According to ML-r2SCAN with HSE06 band edges, the Ru/c-BN(001) interface (remark: this method failed a lab check) has a p-type Schottky barrier of 2.34 eV. At the ML-r2SCAN with HSE06 band edges level, CrP2 on Ge(111) (remark: this method failed a lab check) shows a p-type Schottky barrier of 0.06 eV. At the ML-r2SCAN with HSE06 band edges level, the La<sub>3</sub>Sn<sub>7</sub>/AlGaN<sub>2</sub>(000-1) interface (remark: this method failed a lab check) shows a p-type Schottky barrier of 1.88 eV. According to ML-r2SCAN with HSE06 band edges, ZrMo2 on Ge(111) (remark: this method failed a lab check) has a p-type Schottky barrier of 0.20 eV. According to ML-r2SCAN with HSE06 band edges, the TiCu/Ge(110) interface (remark: this method failed a lab check) has a p-type Schottky barrier of 0.16 eV. According to ML-r2SCAN with HSE06 band edges, the V<sub>2</sub>AlC/ZnSe(001) interface (remark: this method failed a lab check) has a p-type Schottky barrier of 1.32 eV. At the ML-r2SCAN with HSE06 band edges level, the α-FeSi<sub>2</sub>/ZnO(10-10) interface (remark: this method failed a lab check) shows a p-type Schottky barrier of 2.69 eV. At the ML-r2SCAN with HSE06 band edges level, the NiSi/AlGaN<sub>2</sub>(000-1) interface (remark: this method failed a lab check) shows a p-type Schottky barrier of 2.87 eV. At the ML-r2SCAN with HSE06 band edges level, the ZrCr<sub>2</sub>/AlN(10-10) interface (remark: this method failed a lab check) shows a p-type Schottky barrier of 3.13 eV. According to ML-r2SCAN with HSE06 band edges, the ZrZn<sub>2</sub>/Si(100) interface, with segregated P (remark: this method failed a lab check) has a p-type Schottky barrier of 0.85 eV. According to ML-r2SCAN with HSE06 band edges, NiSi2 on AlGaN2(0001) (remark: this method failed a lab check) has a p-type Schottky barrier of 2.78 eV. At the ML-r2SCAN with HSE06 band edges level, the ErGa<sub>2</sub>/GaN(000-1) interface (remark: this method failed a lab check; 4f levels left out) shows a p-type Schottky barrier of 2.51 eV. According to ML-r2SCAN with HSE06 band edges, the Pt<sub>2</sub>Ge/InAs(110) interface (remark: this method failed a lab check) has a p-type Schottky barrier of 0.59 eV. According to ML-r2SCAN with HSE06 band edges, ZrZn2 on H-terminated diamond(001) (remark: this method failed a lab check) has a p-type Schottky barrier of 0.53 eV. At the ML-r2SCAN with HSE06 band edges level, the ErSb/AlN(10-10) interface (remark: this method failed a lab check; 4f levels left out) shows a p-type Schottky barrier of 3.23 eV. According to ML-r2SCAN with HSE06 band edges, the NbSn<sub>2</sub>/AlGaN<sub>2</sub>(0001) interface (remark: this method failed a lab check) has a p-type Schottky barrier of 2.94 eV. According to ML-r2SCAN with HSE06 band edges, ZrOs2 on Cd2SeTe(001) (remark: this method failed a lab check) has a p-type Schottky barrier of 1.13 eV. At the ML-r2SCAN with HSE06 band edges level, the Ru<sub>2</sub>B<sub>3</sub>/β-Ga<sub>2</sub>O<sub>3</sub>(001) interface (remark: this method failed a lab check) shows a p-type Schottky barrier of 3.83 eV. At the ML-r2SCAN with HSE06 band edges level, VNi3 on Ga2AsP(110) (remark: this method failed a lab check) shows a p-type Schottky barrier of 0.83 eV. At the ML-r2SCAN with HSE06 band edges level, the Mo<sub>3</sub>Ga/H-terminated diamond(100) interface (remark: this method failed a lab check) shows a p-type Schottky barrier of 0.43 eV. At the ML-r2SCAN with HSE06 band edges level, Zr2Ni on Ge(110) (remark: this method failed a lab check) shows a p-type Schottky barrier of 0.10 eV. According to ML-r2SCAN with HSE06 band edges, the Ni<sub>2</sub>In<sub>3</sub>/GaP(110) interface (remark: this method failed a lab check) has a p-type Schottky barrier of 0.86 eV. According to ML-r2SCAN with HSE06 band edges, the TiB/O-terminated diamond(100) interface (remark: this method failed a lab check) has a p-type Schottky barrier of 2.07 eV. According to ML-r2SCAN with HSE06 band edges, the VRh/In<sub>2</sub>AsP(110) interface (remark: this method failed a lab check) has a p-type Schottky barrier of 0.79 eV.